Ba6SnNb4O18 (R-3m, rhombohedral), lanthanum substitutional on barium, growth conditions giving the lowest defect formation energy by ML-r²SCAN with HSE06 band edges (remark: further charges may be stable) -> formation energy with Fermi level in mid gap -0.70 eV
AgMg2BiTe4 (I-42m), Pd on Bi's site by an ML model of the study of a defect (r²SCAN+rVV10, against HSE06's band edges) (remark: further charges may be stable) -> defect's formation energy in mid-gap, under the growth that favours it 1.42 eV
Ag2BeSnTe4 (I-4, tetragonal), interstitial hydrogen, growth conditions giving the lowest defect formation energy by ML-r²SCAN+rVV10 with HSE06 band edges (remark: further charges may be stable) -> formation energy with Fermi level in mid gap 1.75 eV
kesterite-type copper zinc tin sulfide, antimony substitutional on tin, growth conditions giving the lowest defect formation energy by ML-r²SCAN with HSE06 band edges (remark: further charges may be stable) -> formation energy with Fermi level in mid gap 0.93 eV